These calculated values have been blurred a little, so none is exact.

Approximate HSE06 hybrid DFT | H as an interstitial at the interface of GaAs on Ge(001) (1.55×10¹⁴ per cm²) (remark: another sort of site lies lower) | segregation energy (from the interior of GaAs) | -0.34 eV
Question: For O in place of As or P at the interface of In0.5Ga0.5As on InP(001) (0.72×10¹⁴ per cm²), what is the segregation energy (from the interior of InP) in approximate r2SCAN meta-GGA? Answer: 0.0 eV.
Going by approximate r2SCAN meta-GGA, the segregation energy (from the interior of GaAs) for Sn in place of Al or Ga at the interface of AlAs on GaAs(001) (0.78×10¹⁴ per cm²) should be about 0.11 eV.
For bismuth substituted for germanium or silicon at the interface of Si0.75Ge0.25 grown on Si(110) (1.19×10¹⁴ per cm²) (remark: the alloy is an ordered stand-in), approximate HSE06 hybrid DFT gives the segregation energy (from the interior of Si0.75Ge0.25) as about -0.02 eV.
For interstitial fluorine at the interface of Si0.75Ge0.25 grown on (110)-oriented silicon (1.19×10¹⁴ per cm²) (remark: the alloy is an ordered stand-in), we find the approximate r2SCAN meta-GGA segregation energy (from the interior of Si) to be 0.0 eV.
In the case of interstitial oxygen at the interface of GaAs grown on (001)-oriented germanium (0.78×10¹⁴ per cm²) (remark: a nearly equal site gives another shift), the segregation energy (from the interior of GaAs) from approximate r2SCAN meta-GGA is about -0.57 eV.
Question: For interstitial hydrogen at the interface of Si0.75Ge0.25 grown on (001)-oriented silicon (1.69×10¹⁴ per cm²) (remark: the alloy is an ordered stand-in), what is the segregation energy (from the interior of Si) in approximate r2SCAN meta-GGA? Answer: about 0.04 eV.
Result for interstitial fluorine at the interface of GaAs grown on (001)-oriented germanium (0.78×10¹⁴ per cm²), approximate r2SCAN meta-GGA level, segregation energy (from the interior of GaAs): -0.16 eV.
Our approximate r2SCAN meta-GGA estimate of the segregation energy (from the interior of Si0.5Ge0.5) for sulfur substituted for germanium or silicon at the interface of Si0.5Ge0.5 grown on Si(111) (1.95×10¹⁴ per cm²) (remark: the alloy is an ordered stand-in) is about -0.15 eV.
The segregation energy (from the interior of GaAs) for Bi in place of As at the interface of In0.25Ga0.75As on GaAs(001) (0.78×10¹⁴ per cm²), according to approximate r2SCAN meta-GGA, is about -0.01 eV.
If approximate r2SCAN meta-GGA is used for antimony substituted for germanium or silicon at the interface of Si0.5Ge0.5 grown on Si(111) (0.65×10¹⁴ per cm²) (remark: the alloy is an ordered stand-in), the resulting segregation energy (from the interior of Si0.5Ge0.5) is about -0.05 eV.
For the segregation energy (from the interior of Si0.5Ge0.5) for Br as an interstitial at the interface of Si0.5Ge0.5 on Si(110) (0.6×10¹⁴ per cm²) (remark: another sort of site lies lower; the alloy is an ordered stand-in), the approximate r2SCAN meta-GGA value is about 0.0 eV.
Q: What is the approximate r2SCAN meta-GGA segregation energy (from the interior of Si0.75Ge0.25) for interstitial bromine at the interface of Si0.75Ge0.25 grown on (001)-oriented silicon (1.69×10¹⁴ per cm²) (remark: the alloy is an ordered stand-in)? A: -0.01 eV.
The approximate r2SCAN meta-GGA data give the segregation energy (from the interior of Si) for boron substituted for germanium or silicon at the interface of Si0.5Ge0.5 grown on Si(001) (1.69×10¹⁴ per cm²) (remark: the alloy is an ordered stand-in) as about -0.2 eV.
Approximate HSE06 hybrid DFT puts the segregation energy (from the interior of Al0.25Ga0.75N) for the Al0.25Ga0.75N/GaN(0001) heterojunction with an interfacial Te_N defect (2.85×10¹⁴ per cm²) at -0.3 eV.
Going by approximate HSE06 hybrid DFT, the segregation energy (from the interior of Al0.25Ga0.75N) for the Al0.25Ga0.75N/GaN(0001) heterojunction with an interfacial As_N defect (2.85×10¹⁴ per cm²) should be about -0.31 eV.
If you need the segregation energy (from the interior of In0.5Ga0.5As) for Sn in place of Al, Ga or In at the interface of In0.5Al0.5As on In0.5Ga0.5As(001) (0.72×10¹⁴ per cm²), approximate r2SCAN meta-GGA gives about 0.05 eV.
Entry for N_As or N_P at the In0.5Ga0.5As/InP(001) interface (1.43×10¹⁴ per cm²): approximate r2SCAN meta-GGA segregation energy (from the interior of InP) = about -0.04 eV.
